Values estimated by a neural network for known or invented materials

We ran ML-r²SCAN on Mo3Tc on ZrO2 (remark: a learned potential made the glass; this method failed a lab check) and found that its EWF is 4.0 eV.
When tetragonal ScOsO4 (I41md, tetragonal) is calculated with ML-r²SCAN, the bulk modulus is 218 GPa.
When monoclinic Bi2GeNiO6(100) surface (C2/c, monoclinic) is calculated with ML-r²SCAN, the surface energy γ is 0.7 J/m².
We ran ML-r2SCAN+rVV10 with HSE06 band edges on H at an interstitial site in orthorhombic HfBeS3 (Pnma, orthorhombic) (at the chemical potential limit most favorable to the defect) (remark: further charges may be stable) and found that its ΔH_f (E_F = E_VBM + E_g/2) is 1.0 eV.
We ran ML-r2SCAN+rVV10 with HSE06 band edges on hexagonal MoTe2(0001) contacted by hexagonal Ti(0001) (remark: this method failed a lab check) and found that its n-type barrier height is 0.4 eV.
When a dilute Cr impurity in face-centered cubic Rh is calculated with ML-r²SCAN, the solution energy relative to the elemental solute is -0.6 eV.
We ran ML-r2SCAN+rVV10 with HSE06 band edges on a Te interstitial in tetragonal ordered Mg0.5Zn0.5Te (I-42d, tetragonal) (remark: further charges may be stable) and found that its (+/0) CTL above the VBM is 0.4 eV.
When rhombohedral Sn3As2Te6(10-11) surface (R-3m, rhombohedral) is calculated with ML-r2SCAN+rVV10, the E_vac − E_VBM is 4.7 eV.
We ran ML-r²SCAN on the CoSn2/4H-SiC(0001) interface and found that its areal energy density of the interface is 1.4 J/m².
When AgMg(110) on C-ended WC(0001) (tungsten carbide structure) is calculated with ML-r2SCAN+rVV10 (remark: this method failed a lab check), the work of interfacial separation per unit area is 3.8 J/m².
When orthorhombic WNi2Pt (Amm2, orthorhombic) is calculated with ML-r²SCAN, the formation energy from the elements is -0.1 eV/atom.
When monoclinic Gd(P2O4)Cl·3H2O (P21/c, monoclinic) is calculated with ML-r2SCAN+rVV10, the estimated bandgap energy is 4.8 eV.
When cubic Mn6CoAl (Pm-3, cubic) is calculated with ML-r²SCAN, the bulk modulus is 87 GPa.
We ran ML-r2SCAN+D4 on BiHgSe2I (P63mc) and found that its elastic shear modulus is 12 GPa.
We ran ML-r²SCAN on orthorhombic Ni6Cu5Zn(103) surface (Immm, orthorhombic) and found that its surface energy γ is 1.9 J/m².
We ran ML-r²SCAN on tetragonal Ce2Pd2Cd (P4/mbm, tetragonal) and found that its room-temperature resistivity is 61 μΩ-cm.
We ran ML-r²SCAN on Ba and Te on each other's sites in BaTeO3 (C2/c) (charge: 0) and found that its formation energy of a close antisite pair is 3.1 eV.
We ran ML-r2SCAN+rVV10 with HSE06 band edges on Fm-3m K2O(111) on P4/nmm LaCuOS(001) and found that its valence band step from the substrate to the film is 0.0 eV.
We ran an ML model of a dielectric-dependent hybrid with spin–orbit coupling on the junction between KTaO3 and Na0.5Ag0.5TaO3 on a (001) KTa0.25Nb0.75O3 substrate (remark: this method failed a lab check) and found that its conduction band step from the first layer to the second layer is 0.3 eV.
When orthorhombic Ti2NbMn2 (Cmcm, orthorhombic) is calculated with ML-r2SCAN, quasi-harmonic to first order, the r2SCAN-calculated average linear thermal expansivity at T = 300 K is 8 ppm/°C.
When triclinic CaAl2Te3S (P-1, triclinic) is calculated with ML-PBEsol, the elastic shear modulus is 13 GPa.
When the Y(0001)/VN(001) (rock salt structure) interface is calculated with ML-r2SCAN+rVV10 (remark: this method failed a lab check), the work of interfacial separation per unit area is 2.6 J/m².
When single-layer PdS2 on a Bi(0001) electrode is calculated with ML-r2SCAN+rVV10, the unrelaxed interfacial cleavage energy is 0.4 J/m².
We ran ML-HSE06 with spin–orbit coupling on the junction between Si0.46875Sn0.53125 and Si on a (001) Ge substrate (remark: this method failed a lab check) and found that its valence band step from the second layer to the first layer is 0.5 eV.
We ran ML-PBEsol on orthorhombic Au9Ge2 (Pnma, orthorhombic) and found that its estimated bandgap energy is 0.0 eV.
When a-SiO2–Y2O3–La2O3–TiO2 (71.5 mol% SiO2, 12.7 mol% Y2O3, 8.5 mol% La2O3, 7.3 mol% TiO2) is calculated with ML-r²SCAN (remark: a learned potential made the glass), the estimated E_g including tail states is 3.7 eV.
We ran an ML model of a calculation of effective masses (r2SCAN on HSE06's structure, without spin-orbit coupling) on orthorhombic Te3Al4O9 (Cmm2, orthorhombic) and found that its average hole effective mass is 1.5 m_e.
When the monoclinic HfSe3(10-1)/trirutile-type Bi2MgO6(110) interface is calculated with ML-r2SCAN+rVV10 with HSE06 band edges, the valence band step from the substrate to the film is 1.8 eV.
When monoclinic Ca4La2MgSn2O12 (C2/c, monoclinic) is calculated with ML-r²SCAN, the bulk modulus is 126 GPa.
When a-W14As44Te42 (at.%) is calculated with ML-r2SCAN+rVV10 (remark: a learned potential made the glass), the mass per unit volume is 5.9 g cm⁻³.
When cubic La2O3(110) grown on D019 Ti3Al(0001) is calculated with ML-r2SCAN+rVV10 (remark: this method failed a lab check), the interface separation energy is 2.1 J/m².
We ran ML-HSE06 on a-Si0.63Mg0.37O1.03N0.4 (remark: a learned potential made the glass) and found that its estimated E_g including tail states is 4.4 eV.